Machine-learning estimates for known or invented materials (not first-principles results)

formula & method & remark & reversible work per unit area to separate the interface into two free surfaces [J m-2] \\
\hline
Pd-ended delafossite-type PdCoO2(0001)/tantalum(110) interface & ML-r²SCAN+rVV10 & this method failed a lab check & 6.04 \\
wolframite-type zinc tungstate (010)/sodium(110) interface & ML-r²SCAN+rVV10 & this method failed a lab check & 0.86 \\
MnP-type platinum silicide (210)/antimony(0001) interface & ML-r²SCAN+rVV10 & this method failed a lab check & 0.99 \\
scheelite-type calcium molybdate (001)/hafnium(0001) interface & ML-r²SCAN+rVV10 & this method failed a lab check & 2.88 \\
β-NaFeO2-type lithium gallate (100)/tin(100) interface & ML-r²SCAN+rVV10 & this method failed a lab check & 1.17 \\
CuAl2-type ditantalum boride (101)/palladium(001) interface & ML-r²SCAN+rVV10 & this method failed a lab check & 5.17 \\
rock salt-type potassium bromide (001)/Cu3Au(111) interface & ML-r²SCAN+rVV10 & this method failed a lab check & 0.42 \\
CoAl(110) on Ta-ended TaB2(0001) (aluminium diboride structure) & ML-r²SCAN+rVV10 & this method failed a lab check & 5.03 \\